(100)-oriented ordered Sr0.5Ca1.5GeO4 surface (Pnma, No. 62), from the bulk band edges
functional: ML-DFT-HSE06
ionization energy: 6.83 eV

Ti3Sb4O12 (I-43d), (211) surface, from the bulk band edges
functional: ML-DFT-r2SCAN
ionization energy: 6.65 eV

(001)-oriented K2HgI4 surface (I-4, No. 82), from the bulk band edges
functional: ML-r2SCAN+rVV10
ionization energy: 6.11 eV

(10-11)-oriented SrBa2As2 surface (P-3m1, No. 164), from the bulk band edges
functional: ML-r2SCAN+rVV10
ionization energy: 2.73 eV

(110)-oriented Ca3In2As4 surface (C2/c, No. 15), from the bulk band edges
functional: ML-DFT-r2SCAN
ionization energy: 3.82 eV

(110)-oriented LuScS2Br2 surface (Pmm2, No. 25), from the bulk band edges
functional: ML-DFT-HSE06
ionization energy: 7.30 eV

(112)-oriented Hf2In2SnMo4O21 surface (C2/c, No. 15), from the bulk band edges
functional: ML-DFT-r2SCAN
ionization energy: 8.20 eV

(210)-oriented LuVRh2SbAs surface (P-4m2, No. 115), from the bulk band edges
functional: ML-DFT-HSE06
ionization energy: 4.34 eV

Ca(H2PO2)2 (C2/c), (001) surface, from the bulk band edges
functional: ML-r2SCAN+rVV10
ionization energy: 7.08 eV

Cu2NOF5 (Cc), (001) surface, from the bulk band edges
functional: ML-DFT-HSE06
ionization energy: 8.54 eV

(110)-oriented Ba3Si2Ag4Se6O4 surface (Cmc21, No. 36), from the bulk band edges
functional: ML-DFT-r2SCAN
ionization energy: 4.76 eV

(101)-oriented Tb3NbO7 surface (Cmcm, No. 63), from the bulk band edges
functional: ML-DFT-r2SCAN
remark: 4f levels left out
ionization energy: 6.40 eV

(100)-oriented Ca2CdAsP surface (Cmc21, No. 36), from the bulk band edges
functional: ML-r2SCAN+rVV10
ionization energy: 3.95 eV

(001)-oriented La4As2O3Se6 surface (Iba2, No. 45), from the bulk band edges
functional: ML-DFT-HSE06
ionization energy: 5.96 eV

(010)-oriented BiCo2GaO5 surface (Pca21, No. 29), from the bulk band edges
functional: ML-r2SCAN+U
ionization energy: 5.30 eV

(100)-oriented Sr2Si5N8 surface (Pmn21, No. 31), from the bulk band edges
functional: ML-DFT-r2SCAN
ionization energy: 5.53 eV

CsHgAsS3 (C2/c), (11-3) surface, from the bulk band edges
functional: ML-DFT-HSE06
ionization energy: 5.61 eV

LuV2O6 (P-1), (001) surface, from the bulk band edges
functional: ML-DFT-HSE06
ionization energy: 7.14 eV

(101)-oriented MgZrN2 surface (I41/amd, No. 141), from the bulk band edges
functional: ML-DFT-HSE06
ionization energy: 4.57 eV

(001)-oriented Ra3Ga4O9 surface (P-1, No. 2), from the bulk band edges
functional: ML-DFT-r2SCAN
ionization energy: 5.28 eV

BaCa2(GeO3)2F2 (P21/c), (010) surface, from the bulk band edges
functional: ML-DFT-r2SCAN
ionization energy: 6.69 eV

(0001)-oriented SiSbTeSe2 surface (R-3m, No. 166), from the bulk band edges
functional: ML-r2SCAN+rVV10
ionization energy: 4.72 eV

(11-1)-oriented TlSeS surface (C2, No. 5), from the bulk band edges
functional: ML-DFT-r2SCAN
ionization energy: 4.78 eV

(21-34)-oriented LuBi3O6 surface (R-3, No. 148), from the bulk band edges
functional: ML-DFT-r2SCAN
ionization energy: 4.78 eV

(110)-oriented Cr3NiPt2F18 surface (P4mm, No. 99), from the bulk band edges
functional: ML-DFT-HSE06
ionization energy: 9.38 eV

(100)-oriented HfO2 surface (Pnma, No. 62), from the bulk band edges
functional: ML-DFT-r2SCAN
ionization energy: 7.48 eV

(2-1-16)-oriented SrB2Se4 surface (R-3, No. 148), from the bulk band edges
functional: ML-DFT-HSE06
ionization energy: 6.60 eV

(100)-oriented NH4AsO2 surface (P21/c, No. 14), from the bulk band edges
functional: ML-DFT-r2SCAN
ionization energy: 5.25 eV

(-111)-oriented K7AgSn7Hg8Br38 surface (P1, No. 1), from the bulk band edges
functional: ML-DFT-HSE06
ionization energy: 6.32 eV

(010)-oriented Y4N2Te3 surface (C2/m, No. 12), from the bulk band edges
functional: ML-DFT-HSE06
ionization energy: 4.38 eV

(100)-oriented GaF3 surface (Pm-3m, No. 221), from the bulk band edges
functional: ML-DFT-HSE06
ionization energy: 12.06 eV

K2LiCo(CN)6 (P21/c), (10-4) surface, from the bulk band edges
functional: ML-DFT-r2SCAN
ionization energy: 8.01 eV